ML-DFT-r2SCAN predicts that Ag2BeSiSe4 (I-42m) has an estimated energy band gap of 1.15 eV.
ML-DFT-r2SCAN predicts that the (10-10) surface of Mn6MgGa (P-6m2) has a specific surface energy of 1.28 J/m2.
ML-RPBE gives the (010) surface of Pr$_2$Se$_2$Al (Immm, orthorhombic) an adsorption energy of atomic hydrogen at the GGA-RPBE level of -0.19 eV.
ML-DFT-r2SCAN gives V$_4$CrMn$_3$ (P4/mmm, tetragonal) an elastic shear modulus of 88 GPa.
ML-DFT-r2SCAN gives $\mathrm{v_{Ag}}$[0] in AgInS$_2$ (I$\bar{4}$2d, tetragonal) (Ag-rich growth conditions) a defect formation energy of 1.05 eV.
ML-r2SCAN+rVV10 predicts that C18H10Cu2O2Se2 (P-1) has a hole effective mass m$_h$* of 4.8 m₀.
ML-DFT-r2SCAN predicts that crystalline TaAlN2 on amorphous HfSiO4 with 2 O/nm² between them (remark: a learned potential made the glass; this method failed a lab check) has an effective work function of 4.48 eV.
ML-HSE06 with spin–orbit coupling predicts that Al0.1875Ga0.8125P/In0.0625Al0.9375P on Ge(110) (remark: this method failed a lab check) has a conduction band discontinuity ΔE$_c$ (positive if higher in In$_{0.0625}$Al$_{0.9375}$P) of -0.23 eV.